Learned estimates of DFT results for materials that may not exist (not simulated directly)

Q: What does ML-r2SCAN give for triclinic Sr2AlN3 (#2)?
A: The intensity of the strongest IR band is 968 km/mol.

Q: What does ML-HSE06 give for monoclinic AmIn3Ni3Sb3O12 (#6)?
A: The refractive index anisotropy (Δn) is 0.142.

Task: estimate the ML-r²SCAN+rVV10 shifted to the HSE06 gap result for rhombohedral Rb4HgP2 (#166).
Answer: 589 nm birefringence 1.00

Task: estimate the ML-r²SCAN + SOC result for Ba3Sr3Hf2Al4O16 (I-4c2).
Answer: spin-splitting parameter α of the conduction band 0.0638 eV Å

Q: What does ML-r²SCAN+rVV10 give for tetragonal PrSbTe (#129)?
A: The luminous transmittance of a 10 nm thick film is 53.0 %.

Task: estimate the ML-r2SCAN result for Cu2MgSiS4 (P21).
Answer: E_bind of the hole polaron 40 meV

Q: What does ML-r²SCAN shifted to the HSE06 gap give for Cs6TaReSi12Au2 (R-3c)?
A: The absorption coefficient at 589 nm from direct transitions is 18.0 per μm.

Q: What does ML-r2SCAN give for orthorhombic LaGdTi2As2 (#31)?
A: The energy change from FM to the most stable non-FM ordering is -3 meV per magnetic atom.

Q: What does ML-r2SCAN give for monoclinic Mg2Be3Cd2Ge4P10 (#7) (T = 300 K)?
A: The wavenumber below which vibrational modes carry 50% of the heat current is 44.9 cm-1.

Q: What does ML-r2SCAN give for tetragonal Zr2CoIr (#123)?
A: The total magnetic moment per atom is 0.238 Bohr magnetons per atom.

Q: What does ML-r2SCAN give for orthorhombic ZrSe (#62)?
A: The min. plasma freq. is 1.82 eV.

Q: What does ML-r²SCAN shifted to the HSE06 gap give for orthorhombic NaPH4 (#63)?
A: The V-number is 16.1.

Task: estimate the ML-r²SCAN+rVV10 and r²SCAN result for CuBe2AlS4 (Pmn21).
Answer: m* (hole polaron) 1.45 m_e

Q: What does ML-r²SCAN+U give for tetragonal CuCdF4 (#140)?
A: The maximum spin moment within an atomic sphere is 0.79 μ_B.

Q: What does ML-r2SCAN give for orthorhombic La2Ge3Ga (#44)?
A: The B/G ratio is 2.44.

Task: estimate the ML-HSE06 result for K6HgSi2O8 (Pm).
Answer: electronic dipole polarizability 24.3 Å³ per formula unit

Task: estimate the ML-r2SCAN result for rhombohedral Au2S3 (#148).
Answer: zone-center wavenumber ν_LO of the highest longitudinal mode 386 cm-1

Task: estimate the ML-r²SCAN shifted to the HSE06 gap result for trigonal Ba3Sc2WO9 (#164).
Answer: n_o(589 nm) 2.16

Task: estimate the ML-r2SCAN result for monoclinic NaCaUS3 (#11).
Answer: transport spin polarisation 99 %

Q: What does ML-r²SCAN + SOC give for K8As2Se (Immm)?
A: The bandgap (r2SCAN, SOC included) is 0.84 eV.

Q: What does ML-DD-r²SCANH with spin-orbit coupling give for orthorhombic HfZn2Mo2As2O13 (#39)?
A: The E_g^dir − E_g (DD-r2SCANH) is 0.058 eV.

Q: What does ML-r²SCAN+rVV10 give for monoclinic C4H2N5NaO (#14)?
A: The band-gap shift per unit pressure is -54 meV/GPa.

Task: estimate the ML-r2SCAN result for orthorhombic Y2Rb8P (#38).
Answer: imaginary part of the dielectric constant due to interband transitions at 1.25 eV 8.0

Q: What does ML-r²SCAN+rVV10 give for monoclinic Sr5Sc5Ag2Ge3 (#12)?
A: The density of states at the Fermi level is 0.490 per eV per atom.